Output of a DFT surrogate (not simulated directly):

Formula; Space group; Theory; Direct optical absorption onset E_onset at 1 μm⁻¹ [eV]
rhombohedral Cr2FeSbO6; R3; ML-r2SCAN+U shifted to the HSE06 gap; 2.4
triclinic C16H16Cl2GaBrO3; P-1; ML-r2SCAN+rVV10 shifted to the HSE06 gap; 4.2
K3Na3Sr6As4P2; P-1; ML-r2SCAN+rVV10 shifted to the HSE06 gap; 1.7
C22H20CdN6O10; P-1; ML-r2SCAN shifted to the HSE06 gap; 3.5
orthorhombic Sm2NiO4; Cmce; ML-r2SCAN+U shifted to the HSE06 gap; 4.4
orthorhombic Nd6N3S4Br; Pnma; ML-r2SCAN shifted to the HSE06 gap; 2.4
monoclinic KSmSe2S6; P2_1; ML-r2SCAN shifted to the HSE06 gap; 2.6
LiMgBeH5; C2/c; ML-r2SCAN shifted to the HSE06 gap; 5.7
orthorhombic K2TePbSeO8; Fddd; ML-r2SCAN+rVV10 shifted to the HSE06 gap; 4.4
LiCoPO4; P-1; ML-r2SCAN+U shifted to the HSE06 gap; 5.1
monoclinic C10H12BrNO3Se; P2_1; ML-r2SCAN+rVV10 shifted to the HSE06 gap; 4.4
triclinic SrSn(BO3)2; P1; ML-r2SCAN shifted to the HSE06 gap; 5.9
monoclinic K2Rb3NpO6; C2/m; ML-r2SCAN shifted to the HSE06 gap + spin-orbit coupling; 3.6
rhombohedral AcHI2; R3m; ML-r2SCAN shifted to the HSE06 gap + spin-orbit coupling; 4.3
triclinic C4H9N4As; P-1; ML-r2SCAN+rVV10 shifted to the HSE06 gap; 4.7
monoclinic Cs3Pb2PaS6; C2/m; ML-r2SCAN+rVV10 shifted to the HSE06 gap; 3.2
triclinic Si10H10BiBr5N2; P-1; ML-r2SCAN+rVV10 shifted to the HSE06 gap; 2.7
orthorhombic sodium zinc orthosilicate (Na2ZnSiO4); Pmn2_1; ML-r2SCAN shifted to the HSE06 gap; 5.5
triclinic ZnGa2O2S2; P1; ML-r2SCAN shifted to the HSE06 gap; 3.4
CsPa(TaO4)2; P-3m1; ML-r2SCAN shifted to the HSE06 gap; 5.6
monoclinic TaS2I2; C2/m; ML-r2SCAN+rVV10 shifted to the HSE06 gap; 2.4
AgSb2F11; I4/mcm; ML-r2SCAN shifted to the HSE06 gap; 4.1
orthorhombic bismuth trichloride (BiCl3); Pnma; ML-r2SCAN+rVV10 shifted to the HSE06 gap; 4.5
monoclinic Cs2BaPd2O6; C2/m; ML-r2SCAN+U shifted to the HSE06 gap; 2.8
monoclinic As12MoO33; C2; ML-r2SCAN shifted to the HSE06 gap; 3.8
hexagonal AgScZrS4; P-6; ML-r2SCAN shifted to the HSE06 gap; 1.7
rhombohedral ScAl3Se6; R3m; ML-r2SCAN shifted to the HSE06 gap + spin-orbit coupling; 2.3
Y(NH3)2Br3; C2/m; ML-r2SCAN+rVV10 shifted to the HSE06 gap; 5.3
Cs2Np3O8(IrO3)2; Aea2; ML-r2SCAN shifted to the HSE06 gap; 1.6
triclinic Na2Ba2Ge4O11; P-1; ML-r2SCAN shifted to the HSE06 gap; 5.4
triclinic Ge7O11N2; P1; ML-r2SCAN shifted to the HSE06 gap; 4.9
monoclinic CsNa2YF6; P2_1/c; ML-r2SCAN shifted to the HSE06 gap; 8.8